Surrogate-model predictions

Calculations on a Ni_i interstitial beside an extra, interstitial hydrogen atom in α-Al2O3 with ML-HSE06 (remark: shallow levels aren't counted) yield a +2/+1 level relative to the VBM of 3.4 eV.
With ML-predicted r2SCAN, we obtain for Sn(i)^0 in MgO [Fm-3m] (rock-salt) a migration barrier of 0.63 eV.
Calculations on substitutional N on the O site adjacent to Sc at a site normally held by Cu in cuprite (Cu2O) with ML-predicted HSE06 yield a binding energy (positive if they attract) (N_O(-1) + Sc_Cu(+2) → N_O–Sc_Cu(+1)) of 1.56 eV.
Calculations on Zr migration by the interstitial mechanism in GaP [F-43m] (zinc-blende, charge +4) with ML-estimated r2SCAN yield an energy barrier for diffusion (excluding formation) of 2.33 eV.
Calculations on Bi on C's site next to interstitial F in C [Fd-3m] with estimated HSE06 (remark: shallow levels aren't counted) yield a CBM-referenced depth of ε(-1/-2) of 0.6 eV.
Calculations on the In_Hf-Y_Hf complex in monoclinic HfO2 [P21/c] with ML-HSE06 (remark: shallow levels aren't counted) yield a transition level above valence band (0/-2) of 1.13 eV.
Calculations on a vacancy of N next to interstitial Be in wurtzite GaN [P63mc] with ML-estimated HSE06 (remark: shallow levels aren't counted) yield a (+3/+1) level measured from the valence band maximum of 1.56 eV.
Calculations on Be at an interstitial site as a nearest neighbour of the C-on-La substitution in A-type La2O3 with ML-HSE06 (remark: shallow levels aren't counted) yield a CBM-referenced depth of ε(+1/-1) of 1.52 eV.
Calculations on the V_O-Fe_i pair in InGaZnO4 [P2/m] (an ordered alloy) with ML-estimated HSE06 yield a complex binding energy for total charge +2 of 0.65 eV.
Calculations on Mg substituting Ge and migrating via a Ge vacancy with charge -4 in germanium with ML-estimated r2SCAN yield a migration enthalpy of 1.42 eV.
Calculations on the nearest-neighbour configuration of a single H interstitial and Mn at a site normally held by Ce in ceria (CeO2) with ML-predicted HSE06 yield a E_B (neutral) of 2.27 eV.
Calculations on nitrogen on the silicon site paired with an extra, interstitial lithium atom in diamond cubic Si [Fd-3m] with surrogate HSE06 yield a fixed-charge binding energy for N_Si(0) + Li_i(+1) → N_Si–Li_i(+1) of 0.31 eV.
Calculations on a single Fe atom replacing Ga and one Be atom in an interstitial position side by side in beta-Ga2O3 [C2/m] with ML-HSE06 (remark: shallow levels aren't counted) yield a ε(+2/+1) above the valence band maximum of 2.47 eV.
With ML-predicted HSE06, we obtain for a Sn atom occupying a La site beside a Ba atom occupying an Al site in rhombohedral LaAlO3 [R-3c] a stabilization energy of the pair in Ba_Al(-1) + Sn_La(+1) → Ba_Al–Sn_La(0) of 0.9 eV.
With surrogate HSE06, we obtain for a Ba_Ga substitution beside an Ag atom occupying a Ga site in zinc-blende GaSb [F-43m] (remark: shallow levels aren't counted) a transition level for -1/-2 relative to the VBM of 0.38 eV.
Calculations on the first-neighbour pair formed by the In-on-Ga substitution and the Cl_As substitutional defect in zinc-blende GaAs with surrogate HSE06 (remark: shallow levels aren't counted) yield a E(+2/0) − E_VBM of 0.89 eV.